ML-r²SCAN predicts that Sr10Ca5W3Mo2O30 [I4/m] has a r2SCAN high-frequency relative permittivity of 4.15.
ML-r2SCAN+rVV10 predicts that Y9ZrCu2Bi15 [P63/mcm, hexagonal] has a shear modulus of 29.2 GPa.
ML-r2SCAN+rVV10 gives a neutral missing Rb atom in RbIn5Se7 [P21/m, monoclinic] (rubidium chemical potential at its upper limit) a ΔEf of 3.15 eV.
ML-r2SCAN+rVV10 predicts that Ti2FeCoSnSb [R3m, rhombohedral] has a ΔHf of -0.42 eV/atom.